Estimates from a network trained on simulations for possibly hypothetical materials.

When the β-Al$_{0.75}$In$_{0.5}$Ga$_{0.75}$O$_{3}$/β-(Al$_{x}$Ga$_{1-x}$)$_{2}$O$_{3}$ (x = 0.625) heterojunction (substrate: β-Al$_{1.25}$Ga$_{0.75}$O$_{3}$(001)) is calculated with an ML model of a dielectric-dependent hybrid + spin-orbit coupling (remark: this method failed a lab check), the valence-band offset (β-Al$_{0.75}$In$_{0.5}$Ga$_{0.75}$O$_{3}$ minus β-Al$_{1.25}$Ga$_{0.75}$O$_{3}$) is 0.4 eV.

When β-Al1.25Ga0.75O3/β-In0.5Ga1.5O3 on β-Al0.75In0.5Ga0.75O3(001) is calculated with an ML model of a dielectric-dependent hybrid + spin-orbit coupling (remark: this method failed a lab check), the valence-band offset (β-Al$_{1.25}$Ga$_{0.75}$O$_{3}$ minus β-In$_{0.5}$Ga$_{1.5}$O$_{3}$) is -0.2 eV.